Estimated by a model fitted to DFT

With ML-estimated HSE06, we obtain for one Sc atom in place of a host Mg atom adjacent to the Cu interstitial in rock-salt MgO an energy released by the reaction Sc_Mg(+1) + Cu_i(+1) → Sc_Mg–Cu_i(+2) of -0.32 eV.